formula  space group  functional  static dielectric constant ε0
Sr2BaTeO6  C2/m  ML-HSE06  15.7